Machine-learning estimates, not calculations

According to ML-estimated r2SCAN+rVV10, AuSn (10$\bar{1}$0) [P6$_3$/mmc] with a molybdenum (110) [Im$\bar{3}$m] overlayer has a work per unit area to separate the interface into two free surfaces of 2.85 J/m2.

At the ML-estimated r2SCAN+rVV10 level, the YLF (101)–silver (001) interface (remark: this method failed a lab check: a work of adhesion's change between two substrates) shows a reversible work per unit area to separate the interface into two free surfaces of 0.4 J/m2.

At the ML-estimated r2SCAN+rVV10 level, F-43m AlSb(110) on I4/mcm KN3(001) shows a work per unit area to separate the interface into two free surfaces of 0.42 J/m2.

At the ML-estimated r2SCAN+rVV10 level, P4/nmm NaMgAs(101) on Pm-3m BaZrO3(100) shows a work per unit area to separate the interface into two free surfaces of 1.48 J/m2.

At the ML-estimated r2SCAN+rVV10 level, germanium dioxide (110) [P4$_2$/mnm] with a TiRu (110) [Pm$\bar{3}$m] overlayer (remark: this method failed a lab check: work of separation) shows a work per unit area to separate the interface into two free surfaces of 2.76 J/m2.

At the ML-estimated r2SCAN+rVV10 level, lanthanum (110) [Fm$\bar{3}$m] with a cobalt disilicide (110) [Fm$\bar{3}$m] overlayer shows a work per unit area to separate the interface into two free surfaces of 3.66 J/m2.

At the ML-estimated r2SCAN+rVV10 level, red lead (110) [Pbam] with a Co$_2$AlSi$_2$ (0001) [P$\bar{3}$m1] overlayer (remark: this method failed a lab check: work of separation) shows a work per unit area to separate the interface into two free surfaces of 1.06 J/m2.

According to ML-estimated r2SCAN+rVV10, P-3m1 Ba5Nb4O15(0001) on P-3m1 MgCl2(0001) has a work per unit area to separate the interface into two free surfaces of 0.28 J/m2.